Estimates, from a fitted model

Each compound, then its ML-estimated longitudinal wave velocity [km/s]
MoOs3 = 5.8
K3FeP2O6 = 5.1
Ca2Si5N8 = 10
Cu0.28Ag0.72InS2 = 4.2
Ti2AlC0.52N0.48 = 9
Ti0.7Zr0.3C = 9
K8Zn14.5Ag3.5Sb28 = 3.3
Zr0.9Ca0.1C0.87 = 8.0
HfSbRh = 4.6
Y4O3 = 6.0
Y3In5O12 = 6.2
Cs3Nb2Tl2F15 = 2.7
Zn3Bi2 = 2.9
Zr1.12Ir0.784Ga0.196Sb0.9 = 4.7
Si3P3Mn = 7.4
Rb2La2Ho (space group P4/nmm) = 2.2